These calculated values have been blurred a little, so none is exact

With approximate HSE06, we obtain for a single Te atom replacing Si adjacent to Se occupying one Si site in diamond cubic Si (Fd-3m) a binding energy of the pair in charge state +1 of 1.76 eV.

With approximate HSE06, we obtain for a vacant aluminum site beside a chlorine atom occupying an oxygen site in α-Al2O3 (remark: Cl_O–v_Al(+3) can rearrange into a lower defect; Cl_O–v_Al(+2) can rearrange into a lower defect; Cl_O–v_Al can rearrange into a lower defect) a thermodynamic +3/+2 level above the valence band of 1.13 eV.

With approximate HSE06, we obtain for a nearest-neighbor pair of Ti at a Hf site and Ba in place of one Hf atom in monoclinic HfO2 a binding energy of the pair in charge state -2 of 0.62 eV.